Surrogate-model predictions

Ta4N5(001) deposited on Ti3AlC(100) was studied in estimated r2SCAN+rVV10, where its work of separation W_sep equals 3.5 J m-2.
Im-3m Mo(100) on C2/m BaBiO3(001) was studied in estimated r2SCAN+rVV10 (remark: this method failed a lab check: work of separation), where its work of separation W_sep equals 3.32 J m-2.
Within estimated r2SCAN+rVV10, P63/mmc NbSe2(0001) on Pnma NiSi(111) is found to have a work of separation W_sep of 1.52 J m-2.
Fd-3m HfW2(111) on Fm-3m Cs2GeF6(111) was studied in estimated r2SCAN+rVV10 (remark: this method failed a lab check: work of separation), where its work of separation W_sep equals 0.96 J m-2.
Pmmn Cu3Al(021) on P4/mmm Sr2Nb5O9(001) was studied in estimated r2SCAN+rVV10, where its work of separation W_sep equals 1.5 J m-2.
I4/mcm W2B(001) on Pnma Sb2Se3(100) was studied in estimated r2SCAN+rVV10 (remark: this method failed a lab check: work of separation), where its work of separation W_sep equals 2.94 J m-2.
Within estimated r2SCAN+rVV10, CuAl2(101) deposited on TiIr3(100) is found to have a work of separation W_sep of 5.07 J m-2.
Within estimated r2SCAN+rVV10, LuNiSb(100) deposited on PbTe(100) is found to have a work of separation W_sep of 1.56 J m-2.
Within estimated r2SCAN+rVV10, C2/m Ga2O3(100) on P63/mmc YCuO2(11-20) is found to have a work of separation W_sep of 1.04 J m-2.
Within estimated r2SCAN+rVV10, NaHoS2(10-11) deposited on Tl2O(0001) is found to have a work of separation W_sep of 0.37 J m-2.
Within estimated r2SCAN+rVV10, PtGe2(101) deposited on Sc3InN(110) is found to have a work of separation W_sep of 2.58 J m-2.
Within estimated r2SCAN+rVV10, I4/mcm W2B(001) on F-43m GaAs(100) (remark: this method failed a lab check: work of separation) is found to have a work of separation W_sep of 3.5 J m-2.